A fitted model's guesses for materials that may not exist

Calculations on Sr3PbH2 in Cmcm with ML-HSE06 yield an estimated band gap Eg of 0.55 eV.
With ML-HSE06, we obtain for cadmium bromide(101) surface in Pnma (from the bulk band edges) a VBM depth below vacuum of 7.85 eV.
Calculations on the (102) surface of CuGaGeS4 in I-4 with ML-r2SCAN yield an E_surf of 0.58 J m-2.
Calculations on Fe2Ge2O7 in C2/c with ML-r2SCANh yield a static dielectric constant of 10.5.
With ML-r2SCAN, we obtain for Pt3Ge5 in C2/m an estimated band gap Eg of 0.00 eV.
Calculations on a Te vacancy defect in CuBTeS in Pmm2 with ML-r2SCAN with HSE06 band edges (remark: further charges may be stable) yield an acceptor ionization energy (0/-) of 0.47 eV.
With ML-r2SCAN, we obtain for amorphous SiO2/HfO2 with an oxide layer of 50% C and 50% Dy (remark: a learned potential made the glass; this method failed a lab check; the HfO2 is largely crystalline) a change in threshold voltage of -0.403 V.
With ML-r2SCAN, we obtain for MgGaAl2ZrN5(11-20) surface in R3m a VBM depth below vacuum of 4.70 eV.
Calculations on the In0.375Al0.125Ga0.5As0.8125P0.1875–GaSb0.5As0.5 heterointerface on a (001) InP substrate with ML-HSE06 + SOC (remark: this method failed a lab check) yield a CBO (GaAs0.5Sb0.5 − In0.375Al0.125Ga0.5As0.8125P0.1875) of 0.21 eV.
With ML-r2SCAN, we obtain for KCu2VSe4 in Ama2 a G of 10.4 GPa.
Calculations on glassy Sb–Te–Se (20 at.% Sb, 46 at.% Te and 34 at.% Se) with ML-r2SCAN+rVV10 (remark: a learned potential made the glass) yield a density ρ of 5.49 g/cm^3.
Calculations on crystalline TaSiN2 on amorphous ZrO2 with 7 O/nm² between them with ML-r2SCAN (remark: a learned potential made the glass) yield a work of adhesion Wad for rigid separation of 4.59 J m-2.